# Machine-learning estimates for known or invented materials (not simulated directly)

Formula  Functional  Remark  Young's modulus [GPa]
amorphous S64Pb26Hf10 oxide  ML-r²SCAN+rVV10  a learned potential made the glass  42.2
amorphous tin aluminum silicon indium oxide (Al/(Sn+Al+Si+In) = 0.29, Si/(Sn+Al+Si+In) = 0.22, In/(Sn+Al+Si+In) = 0.19)  ML-r²SCAN+rVV10  a learned potential made the glass  113
amorphous Te-Se-As (29 at.% Se and 23 at.% As, balance Te)  ML-r²SCAN+rVV10  a learned potential made the glass  17.2
amorphous tin indium tungsten oxide (In/(Sn+In+W) = 0.43, W/(Sn+In+W) = 0.13)  ML-r²SCAN+rVV10  a learned potential made the glass  106
amorphous HfLaAlON (34.5 at.% Hf, 2.7 at.% La, 2 at.% Al, 30.4 at.% O and 30.4 at.% N)  ML-r²SCAN+rVV10  a learned potential made the glass  156
amorphous Ga57Au43 oxynitride with 83% N  ML-r²SCAN+rVV10  a learned potential made the glass  91
amorphous hafnium magnesium silicon oxide (Mg/(Hf+Mg+Si) = 0.2, Si/(Hf+Mg+Si) = 0.2)  ML-r²SCAN+rVV10  a learned potential made the glass  129
Fe-Hf-Zr glass (11 at.% Hf and 10 at.% Zr, balance Fe)  ML-r2SCAN meta-GGA  a learned potential made the glass; the modulus is about 15% above a fully relaxed glass's  124
Fe-Co-Nb-Mo glass (24 at.% Co, 18 at.% Nb and 13 at.% Mo, balance Fe)  ML-r2SCAN meta-GGA  a learned potential made the glass; the modulus is about 15% above a fully relaxed glass's  147
Ba-Ni-Cu glass (37 at.% Ni and 10 at.% Cu, balance Ba, ρ = 1.798 g/cm³)  ML-r²SCAN+rVV10  a learned potential made the glass  20.9
amorphous In45Hf42Ga13 oxide  ML-r²SCAN+rVV10  a learned potential made the glass  122
Y-Sr-W glass (16 at.% Sr and 11 at.% W, balance Y)  ML-r2SCAN meta-GGA  a learned potential made the glass; the modulus is about 15% above a fully relaxed glass's  32.4
amorphous aluminum zirconium silicon oxide (Al₀.₇₇Zr₀.₁₂Si₀.₁₁O₁.₆₁₅)  ML-r²SCAN+rVV10  a learned potential made the glass  144
amorphous scandium lanthanum silicon oxide (Sc₀.₇₈La₀.₁₇Si₀.₀₅O₁.₅₂₅)  ML-r²SCAN+rVV10  a learned potential made the glass  121
amorphous lanthanum phosphorus oxide (La₀.₈₂P₀.₁₈O₁.₆₈)  ML-r²SCAN+rVV10  a learned potential made the glass  73
amorphous S54Si46 oxide  ML-r²SCAN+rVV10  a learned potential made the glass  49.4